Neural-network predictions

Crystal & Space group & System & Theory & Remark & Result \\
\hline
largely disordered NbGa/a-Al2O3 stack, with 4.5 O/nm² at the interface & - & - & ML-r²SCAN & a learned potential made the glass; this method failed a lab check & gate electrode EWF 4.6 eV \\
monolayer PtSe2 on Pt3Sn(111) & - & - & ML-r2SCAN+rVV10 with HSE06 band edges & this method failed a lab check & barrier height Φ_Bn 0.9 eV \\
MoS2 monolayer covered by a-Al0.6Y0.4O1.5 & - & - & ML-r2SCAN with hybrid band edges & a learned potential made the glass; this method failed a lab check & electron barrier height 3.0 eV \\
Ca3Au2Zn2Si4 & Immm & - & ML-r²SCAN & - & bulk modulus B 77 GPa \\
Rh3GaGe2 & P21/m & (001) surface & an ML model of the study of adsorption in HSE06 (starting from r2SCAN+rVV10's structures) & - & HSE06 ΔE_ads(C) 3.2 eV \\
RhSn2–CdS (10-10) interface & - & - & ML-r²SCAN & - & interfacial energy 0.8 J m-2 \\
C14H14B2O5 & P-1 & - & ML-HSE & - & predicted VBM–CBM gap 3.9 eV \\
triclinic scandium manganese tin selenide (Sc6Mn4Sn5Se20) & P1 & - & ML-HSE & - & predicted VBM–CBM gap 0.1 eV \\